Output of a DFT surrogate for real and hypothetical materials

Calculations on the (100) surface of Li5AgO4 [C2/m] with ML-DFT (r2SCAN) yield a valence band maximum below the vacuum level of 4.62 eV.
Calculations on K2O2 (potassium peroxide) [P4/m] with ML-DFT (r2SCAN) yield a static ε_r of 6.35.
With ML-DFT (r2SCAN), we obtain for CaW2Si2Mo [P4/mmm] a Drude plasma energy ħΩ_p of 3.73 eV.
Calculations on Cs6Ta2Cd3Pb2F26 [P2] with ML-r2SCAN+U and HSE06 yield a static ε_r of 11.0.
Calculations on TaC (100)/1L GaTe with ML-r2SCAN+rVV10 with HSE06 band edges (remark: this method failed a lab check) yield a Schottky barrier Φ_n of 0.29 eV.
Calculations on amorphous As69Ge13Se15S3 with an ML model of a learned potential yield a mass per unit volume of 4.52 g/cm^3.
With ML-r2SCAN+rVV10, we obtain for ordered FeSn0.3Ge0.7 [Fm-3m] a bulk modulus of 108 GPa.
With ML-DFT (r2SCAN), we obtain for Sn3Co2Ir4 [C2/m] a formation energy of -0.02 eV atom⁻¹.
Calculations on the In0.3125Ga0.6875As0.125Sb0.875/In0.625Ga0.375As heterojunction on a (001) In0.9375Ga0.0625P substrate with ML-HSE06 with spin–orbit coupling (remark: this method failed a lab check) yield a CBO (In0.625Ga0.375As relative to In0.3125Ga0.6875As0.125Sb0.875) of -0.68 eV.
Calculations on monolayer MoSi2N4 on IrTe2 with ML-r2SCAN+rVV10 yield an unrelaxed separation energy per unit area of 0.29 J m⁻².
Calculations on the (111) surface of TiNb5Pt2 [P-4m2] with an ML model of the study of adsorption in HSE06 (starting from r2SCAN's structures) yield a HSE06 adsorption energy of OH of -2.09 eV.
With ML-DFT (r2SCAN), we obtain for CaPtSi2 [Cmcm] a room-temperature resistivity of 21.9 uOhm cm.
Calculations on the Sr0.5Ca0.5SnO3/Ba0.5Sr0.5Hf0.75Sn0.25O3 heterojunction on a (001) LaYO3 substrate with an ML model of a dielectric-dependent hybrid with spin–orbit coupling (remark: this method failed a lab check) yield a CBO (Ba0.5Sr0.5Hf0.75Sn0.25O3 relative to Sr0.5Ca0.5SnO3) of 2.46 eV.
Calculations on amorphous Te56Al31Hf13 oxide with ML-r2SCAN+rVV10 (remark: a learned potential made the glass) yield a formation energy of -2.02 eV atom⁻¹.
With ML-HSE06 with spin–orbit coupling, we obtain for Al0.75Ga0.25P/In0.6875Ga0.3125P on InP(001) (remark: this method failed a lab check) a VBO (Al0.75Ga0.25P relative to In0.6875Ga0.3125P) of -0.11 eV.
Calculations on Ca2SBr2 [P-4m2] with ML-DFT (r2SCAN) yield a formation energy of -2.30 eV atom⁻¹.
With ML-r2SCAN+rVV10, we obtain for amorphous B46H54 at 1.620 g/cm³ (remark: a learned potential made the glass) a tensile modulus of 91 GPa.
Calculations on Cs2SiSn2Te4Se [Pm] (at 300 K) with ML-r2SCAN+rVV10 yield a lattice contribution to thermal conductivity in the isotopically pure limit of 0.33 W/(m·K).
Calculations on Ni alloyed with Tc (T = 800 K) with ML-DFT (r2SCAN) yield a segregation free energy at grain boundaries (ΔF_seg) of -0.22 eV.
Calculations on ordered Sc4Sn0.5Ge2.5 [I-4] with ML-DFT (r2SCAN) yield a G of 51 GPa.
With ML-r2SCAN+rVV10, we obtain for the TiSeTe homobilayer (remark: this method failed a lab check) a separation energy per unit area of 0.338 J m⁻².
With ML-r2SCAN+rVV10, we obtain for amorphous Ag9Te66Ge25 (remark: a learned potential made the glass) a tensile modulus of 26.2 GPa.
With ML-r2SCAN+rVV10, we obtain for amorphous Ta52Ca28Pb20 oxide (remark: a learned potential made the glass) a density (d) of 7.08 g/cm^3.
With an ML model of a learned potential, we obtain for a-Si33.6Mg2.1O54N10.3 a mass per unit volume of 2.40 g/cm^3.
With an ML model of a dielectric-dependent hybrid with spin–orbit coupling, we obtain for the BaTiO3/K0.5Na0.5SbO3 heterojunction on a (001) Sr0.5Pb0.5Sn0.25Ti0.75O3 substrate (remark: this method failed a lab check) a VBO (BaTiO3 relative to K0.5Na0.5SbO3) of 0.85 eV.
With ML-RPBE, we obtain for HfTa3C2(11-20) [P3m1] a ΔE_ads(CO) at the RPBE level of -2.76 eV.
Calculations on Sr2GaPbAuSe6 [Pnma] (at 300 K) with ML-DFT (r2SCAN) yield a lattice contribution to thermal conductivity in the isotopically pure limit of 0.47 W/(m·K).
With ML-DFT (r2SCAN), we obtain for LiRhS2 [P3m1] (remark: without LO-TO splitting) a highest optical phonon frequency at Γ of 408 cm⁻¹.
With ML-DFT (r2SCAN), we obtain for Mn5V2Cr3As10 [C2] a room-temperature resistivity of 83 uOhm cm.
Calculations on amorphous tantalum silicon tin oxide (Ta0.41Si0.37Sn0.22O2.205) with ML-r2SCAN+rVV10 (remark: a learned potential made the glass) yield a density (d) of 5.36 g/cm^3.
With ML-r2SCAN+rVV10, we obtain for In32Sn2Bi30O [Pm] an estimated E_gap of 0.00 eV.
With ML-DFT (r2SCAN), we obtain for Ca4Rh2Co3(001) [C2/m] a surface energy γ of 0.60 J m⁻².